Calculated results with some random noise added

monoclinic HfO2 in P21/c, complex of Zr at a site normally held by Hf and a single Sr atom replacing Hf at nearest-neighbour separation
functional: approximate HSE06
remark: the host may rearrange around Sr_Hf–Zr_Hf(+2); the host may rearrange around Sr_Hf(+2)
charge-conserving binding energy for Sr_Hf(+2) + Zr_Hf(0) → Sr_Hf–Zr_Hf(+2): -0.72 eV

α-Al2O3, substitutional Mg on the Al sublattice beside C substituting for Al
functional: approximate HSE06
0/-1 thermodynamic level (from VBM): 4.74 eV

4H-SiC in P63mc, nearest-neighbour pair of a single C vacancy and one P atom in place of a host Si atom
functional: approximate HSE06
ε(+1/0) − E_V: 1.62 eV